Estimates, from a fitted model

Columns: ML-estimated Debye temperature θ_D [K]; ML-estimated highest phonon frequency [cm^-1]; ML-estimated shear modulus [GPa]; ML-estimated melting point [K]
AgGa2 = 227, 179, 21.6, 560
ZrAgCsTe3 = 141, 193, 13.4, 1200
Ca5As3 = 313, 254, 30.2, 1800
MgCrPMoW = 349, 448, 88, 1700
VNb2Sb = 342, 279, 80, 2000
Ti4V2N = 481, 619, 86, 1900
EuOBi = 178, 330, 23.7, 1500
Li9Se4 = 397, 357, 26.0, 1500